Neural-network predictions for known or invented materials (not calculations):

- hexagonal La₆CuSn₂(303̄2) surface (No. 189): ML-RPBE adsorption energy of atomic hydrogen at the GGA-RPBE level -0.87 eV
- YPd2Si2 (I4/mmm), (101) surface: ML-DFT-r2SCAN energy of hydrogen adsorption with the regularized-restored SCAN (r²SCAN) functional -0.47 eV
- monoclinic BiSc₃S₆(001) surface (No. 11): an ML model of the study of adsorption in HSE06 (starting from r2SCAN's structures) OH adsorption energy (HSE06) 0.77 eV
- tetragonal CrFe₆Ge(102) surface (No. 123): an ML model of the study of adsorption in HSE06 (starting from r2SCAN+rVV10's structures) S adsorption energy (HSE06) -2.65 eV